Estimated by a model fitted to DFT

Calculations on a cubic LaPd3(110)/trigonal BaZnO2(01-12) stack with estimated r2SCAN+rVV10 (remark: this method failed a lab check: work of separation) yield an interface separation energy of 1.75 J m⁻².
With estimated r2SCAN+rVV10, we obtain for a delafossite PtCoO2(01-12)/orthorhombic Pd2B(010) stack an interface separation energy of 1.71 J m⁻².
With estimated r2SCAN+rVV10, we obtain for a L21 Co2FeAl(110)/hexagonal Zr5Al3C(10-10) stack an interface separation energy of 3.81 J m⁻².
Calculations on a monoclinic TaON(100)/hexagonal AlN(11-20) stack with estimated r2SCAN+rVV10 yield an interface separation energy of 3.34 J m⁻².
With estimated r2SCAN+rVV10, we obtain for a C40 TaGe2(0001)/hexagonal LaCu2(0001) stack an interface separation energy of 3 J m⁻².
Calculations on a rock-salt TbN(100)/cubic GaP(100) stack with estimated r2SCAN+rVV10 yield an interface separation energy of 1.35 J m⁻².
With estimated r2SCAN+rVV10, we obtain for Pm-3m TiIr3(100) on Fm-3m Mg2Si(110) (remark: this method failed a lab check: work of separation) an interface separation energy of 3.84 J m⁻².
With estimated r2SCAN+rVV10, we obtain for a scheelite CaWO4(112)/trigonal SnSe2(0001) stack an interface separation energy of 0.29 J m⁻².
With estimated r2SCAN+rVV10, we obtain for an α-V2C(010)/rhombohedral Bi2Te3(0001) stack (remark: this method failed a lab check: work of separation) an interface separation energy of 1.64 J m⁻².
Calculations on I4/mmm Ba2ZrO4(001) on P-6m2 InSe(0001) with estimated r2SCAN+rVV10 yield an interface separation energy of 0.31 J m⁻².
Calculations on a hcp Os(10-11)/MoSi2-type TaNi2(001) stack with estimated r2SCAN+rVV10 yield an interface separation energy of 5.38 J m⁻².
Calculations on a hexagonal La(0001)/β-WP2(010) stack with estimated r2SCAN+rVV10 yield an interface separation energy of 2.93 J m⁻².